formula, space group, case, theory, remark, result
Zr on H-terminated diamond(111), -, -, ML-DFT-r2SCAN, -, interface energy 0.8 J/m²
Ba5Sc9Co6Si9, I-4, -, ML-DFT-r2SCAN, without LO-TO splitting, top optical phonon 364 cm⁻¹
SrHfO3/Ba0.5Ca0.5TiO3 heterojunction on a (001) BaTiO3 substrate, -, -, an ML model of a dielectric-dependent hybrid+SOC, this method failed a lab check, electron barrier from the first layer into the second -2.3 eV
BeB2S4, I-4, -, ML-DFT-r2SCAN, -, shear modulus 78 GPa
MgHfO2(OH)2, P2_1/c, -, "ML-r2SCAN+rVV10, averaged at 300 K", -, mean hole mass 3.0 mₑ
TaVC2, R-3m, "neutral C vacancy, C-rich", ML-DFT-r2SCAN, -, defect formation energy 0.0 eV
MgS0.8125Se0.1875/Hg0.625Zn0.375Se heterojunction on a (110) InP substrate, -, -, ML-HSE06+SOC, this method failed a lab check, hole barrier from the first layer into the second -1.4 eV
AgMg2GaSe4, I-42m, at 300 K, ML-r2SCAN+rVV10, -, isotopically pure lattice thermal conductivity 2.4 W/(m K)
LaUPu2O8(010) surface, Pmmm, -, an ML model of the study of adsorption in HSE06+D4 (starting from r2SCAN's structures), -, adsorption energy of H by HSE06+D4 -0.6 eV
Tl3Zr6Ge4, P6_3/mmc, -, ML-DFT-r2SCAN, -, energy of formation -0.6 eV per atom
ordered Si2.5Ge2.5O6(001) surface, Pbca, from the bulk band edges, ML-DFT-r2SCAN, -, ionization potential 5.5 eV
Ba0.5Pb0.5SnO3/SrZr0.5Hf0.5O3 heterojunction on a (001) SrTiO3 substrate, -, -, an ML model of a dielectric-dependent hybrid+SOC, this method failed a lab check, hole barrier from the first layer into the second 0.6 eV